{"compound": "melilite-type Sr2MnSi2O7", "method": "ML-r2SCAN+U and HSE06", "intensity of the strongest IR band [km/mol]": 1532}
{"compound": "Zn2CrTa2O8", "space_group": "No. 15", "method": "ML-r2SCAN+U shifted to the HSE06 gap", "estimated onset–gap separation (E_onset − E_gap) [eV]": 0.073}